Estimates, from a fitted model

Each compound, then its ML-estimated melting point [K]
Zn6Ag4Sn4Pd3 | 881
Cs9SbTe2Se12 | 800
TeCu4 | 1160
Si0.91Ge0.09 | 1490
Rb2Se2 | 883
FeZr | 1805
Ga6PdCo | 853
PdC2 | 1383